- Y6Mg5Cl in Cmmm, orthorhombic: ML-r2SCAN meta-GGA interband contribution to ε_2 at 2 eV 17.1
- NiCo2As in Fm-3m, cubic: ML-r2SCAN meta-GGA interband contribution to ε_2 at 2 eV 19.7
- ZrTi2Zn3 in P-3m1, trigonal: ML-r2SCAN meta-GGA interband contribution to ε_2 at 2 eV 22.1
- Sn4TeS4 in I4/m, tetragonal: ML-r²SCAN+rVV10 interband contribution to ε_2 at 2 eV 10.9
- Ti3Rh4In in R-3m, rhombohedral: ML-r2SCAN meta-GGA interband contribution to ε_2 at 2 eV 18.1
- Y3MgAl2 in Cmmm, orthorhombic: ML-r2SCAN meta-GGA interband contribution to ε_2 at 2 eV 26.4
- MgAu3 in P6_3/mmc, hexagonal: ML-r2SCAN meta-GGA interband contribution to ε_2 at 2 eV 5.98
- Cr5Ge in Cmmm, orthorhombic: ML-r2SCAN meta-GGA interband contribution to ε_2 at 2 eV 22.5